# ML estimates for known or invented materials

the Ti$_2$AlC (0001)/BaSnO$_3$ (110) interface was studied in ML-r2SCAN+rVV10 (remark: this method failed a lab check), where its work of separation equals 4.54 J/m².